a-GeSiTeSe (atomic ratio Ge:Si:Te:Se = 15:8:61:16) was studied in an ML model of a learned potential, where its density equals 4.86 g/cm³.
Within an ML model of a learned potential, a-GeAsSbTeSe (atomic ratio Ge:As:Sb:Te:Se = 4:27:10:48:11) is found to have a density of 5.34 g/cm³.